Estimated by a model fitted to DFT

When the Sn-B pair (Sn(Hf)–B(Hf)) in monoclinic hafnia is calculated with estimated HSE06, the binding energy Eb (positive if bound) for EF at the CBM is -0.15 eV.

When the Cl-Sc pair (Cl(i)–Sc(C)) in 4H-silicon carbide (P63mc) is calculated with ML-estimated HSE06, the binding energy Eb (positive if bound) for neutral defects is 2.95 eV.